Crystal & Theory & Remark & Result \\
\hline
melt-quenched amorphous Ni$_{52}$Co$_{28}$Si$_8$Zr$_{12}$ & ML-r2SCAN & a learned potential made the glass; the modulus is about 15% above a fully relaxed glass's & E 133 GPa \\
film of Mo(110) on ZnF$_2$(110) & ML-r2SCAN+rVV10 with HSE06 band edges & - & electron Schottky barrier 1.56 eV \\